Estimated by a model fitted to DFT

Crystal & Space group & Case & Method & Remark & Result \\
\hline
monoclinic ZrO2 & P21/c & F replacing an O atom next to Te in place of one O atom & surrogate HSE06 & shallow levels aren't counted & CBM-referenced depth of ε(+7/+5) 4.66 eV \\
monoclinic Ga2O3 & - & Fe interstitial beside a Si atom occupying a Ga site & ML-HSE06 & shallow levels aren't counted & energy of the +3/+2 transition below the conduction band bottom 2.37 eV \\
3C-SiC & - & C in place of one Si atom next to Zn on the C site & surrogate HSE06 & shallow levels aren't counted & E_C − ε(+1/0) 1.47 eV \\
bixbyite Sc2O3 & - & single Ga atom replacing Sc next to one La atom in place of a host Sc atom & estimated HSE06 & shallow levels aren't counted & transition level below conduction band (+1/0) 5.05 eV \\
bixbyite In2O3 & - & single Li interstitial immediately neighbouring Fe at a site normally held by In & surrogate HSE06 & shallow levels aren't counted & +1/0 thermodynamic level below the CBM 0.7 eV \\
monoclinic HfO2 & - & interstitial F next to interstitial Na & surrogate HSE06 & shallow levels aren't counted & +1/0 transition level relative to the CBM (downward) 4.63 eV \\
wurtzite ZnO & P63mc & nearest-neighbour configuration of substitutional Mg on the Zn site and an extra F atom between lattice sites & ML-predicted HSE06 & shallow levels aren't counted & +1/0 transition level relative to the CBM (downward) 2.33 eV \\
HfZrO4 & Pc & Re on Zr's site next to Ta on Zr's site, an ordered alloy & ML-HSE06 & shallow levels aren't counted & depth of the +2/+1 level below the CBM 2.06 eV \\